Output of a DFT surrogate for possibly hypothetical materials (not calculations)

| Crystal | Symmetry | Method | Long-wavelength refractive index |
|---|---|---|---|
| Fr2Rb3AtO6 | C2/m | ML-r2SCAN shifted to the HSE06 gap | 1.84 |
| Rb2AsO2(PO4) | Pnma | ML-r2SCAN shifted to the HSE06 gap | 1.551 |